Machine-learning estimates, not calculations

* 4H-SiC, Si_i-Vac_C pair: ML-estimated HSE06 association energy (> 0 is attractive) for (Vac_C–Si_i)^• from Vac_C^× + Si_i^• 5.14 eV
* zircon-type ZrSiO4, O_i-Nb_Si pair: ML-estimated HSE06 association energy (> 0 is attractive) for (Nb_Si–O_i)^• from Nb_Si^• + O_i^× 0.35 eV
* zinc blende ZnS, Ti_Zn-Fe_Zn pair: ML-estimated HSE06 (remark: shallow levels aren't counted) transition level ε(0/+) measured from the VBM 2.12 eV
* zinc blende Si0.5Ge0.5, Ga_Ge-Au_Ge pair, ordered alloy phase: surrogate HSE06 association energy (> 0 is attractive) for (Au_Ge–Ga_Ge)′ from Au_Ge^× + Ga_Ge′ 0.16 eV
* alpha-Al2O3, Cl_O-B_Al pair: estimated HSE06 association energy (> 0 is attractive) for (B_Al–Cl_O)^••• from B_Al^•• + Cl_O^• 0.55 eV
* monoclinic ZrO2 in P21/c, In on Zr's site next to interstitial C: ML-estimated HSE06 (remark: shallow levels aren't counted) transition level ε(2-/-) measured from the VBM 3.83 eV
* zinc-blende InP in F-43m, Cl on P's site next to Si on In's site: ML-predicted HSE06 (remark: shallow levels aren't counted) transition level ε(+/3+) measured from the VBM 0.6 eV
* alpha-quartz SiO2, Vac_O-Na_Si pair: surrogate HSE06 (remark: shallow levels aren't counted) transition level ε(+/3+) measured from the VBM 0.05 eV
* CaF2 in Fm-3m, #225, Si_Ca-P_F pair: estimated HSE06 association energy (> 0 is attractive) for (P_F–Si_Ca)′′ from P_F′′ + Si_Ca^× 2.36 eV
* hexagonal La2O3 in P-3m1, Si on La's site next to interstitial Be: ML-estimated HSE06 association energy (> 0 is attractive) for (Si_La–Be_i)^••• from Si_La^• + Be_i^•• 0.61 eV
* β-Si3N4 in P63/m, Hf on Si's site next to Y on Si's site: surrogate HSE06 (remark: shallow levels aren't counted) transition level ε(2-/-) measured from the VBM 5.02 eV
* β-Ga2O3 in C2/m, #12, vacancy-mediated Ni diffusion on the Ga sublattice, 3- charge state: ML-r2SCAN migration barrier 1.97 eV
* HfZrO4 in Pc, Mn migration by the interstitial mechanism, ordered ferroelectric, charge 0: ML-predicted r2SCAN migration barrier 1.51 eV
* rhombohedral YOF in R-3m, #166, migration of the Pt interstitial, 2+ charge state: ML-estimated HSE06 migration barrier 1.65 eV
* orthorhombic YF3 in Pnma, #62, migration of the Br interstitial, 1+ charge state: estimated r2SCAN migration barrier 0.91 eV
* monoclinic HfO2 in P21/c, La on Hf's site next to interstitial F: ML-estimated HSE06 association energy (> 0 is attractive) for Fermi level at the host's own trapped hole's level 1.34 eV
* h-BN in P63/mmc, #194, Na_B-B_N pair: ML-predicted HSE06 (remark: shallow levels aren't counted) transition level ε(2+/3+) measured from the VBM 0.4 eV
* zinc blende GaP in F-43m, #216, Mn_i-Mg_Ga pair: ML-estimated HSE06 (remark: shallow levels aren't counted) transition level ε(-/0) measured from the VBM 1.71 eV
* rock salt MgO in Fm-3m, #225, migration of the Al interstitial, 1- charge state: surrogate r2SCAN migration barrier 1.2 eV
* zinc blende ZnTe in F-43m, #216, vacancy-mediated As diffusion on the Te sublattice, neutral charge state: ML-r2SCAN migration barrier 1.68 eV
* hexagonal GeO2, Ta_Ge-S_O pair: ML-HSE06 association energy (> 0 is attractive) for (S_O–Ta_Ge)^••• from S_O^•• + Ta_Ge^• -0.9 eV
* zinc blende ZnSe in F-43m, #216, migration of the Mn interstitial, 1+ charge state: ML-r2SCAN migration barrier 0.46 eV
* diamond-cubic Ge in Fd-3m, #227, K_i-H_i pair: ML-HSE06 association energy (> 0 is attractive) for (H_i–K_i)^× from H_i′ + K_i^• 0.82 eV
* rutile SnO2 in P42/mnm, Ca on Sn's site next to N on O's site: surrogate HSE06 association energy (> 0 is attractive) for neutral defects 1.64 eV
* B4 ZnO, Sc_Zn-Cu_Zn pair: estimated HSE06 association energy (> 0 is attractive) for (Cu_Zn–Sc_Zn)^× from Cu_Zn^× + Sc_Zn^• + e⁻ 0.4 eV
* rhombohedral LaAlO3 in R-3c, #167, migration of the Co interstitial, 2+ charge state: ML-estimated r2SCAN migration barrier 2.18 eV
* zinc blende BAs in F-43m, #216, vacancy-mediated Zr diffusion on the B sublattice, 1+ charge state: ML-estimated HSE06 migration barrier 4.3 eV
* wurtzite AlN in P63mc, #186, migration of the Hf interstitial, 4+ charge state: surrogate r2SCAN migration barrier 2 eV
* TiO2 in P42/mnm, Mo migration by the interstitial mechanism, rutile, charge +6: ML-predicted r2SCAN migration barrier 1.31 eV
* wurtzite GaN in P63mc, #186, I_N-Fe_Ga pair: ML-predicted HSE06 (remark: shallow levels aren't counted) transition level ε(+/2+) measured from the VBM 1.32 eV
* zinc blende GaAs, H_i-P_Ga pair: ML-HSE06 (remark: shallow levels aren't counted) transition level ε(-/+) measured from the VBM 1.26 eV
* zinc blende GaSb in F-43m, #216, migration of the Ca interstitial, 2+ charge state: ML-HSE06 migration barrier 1.33 eV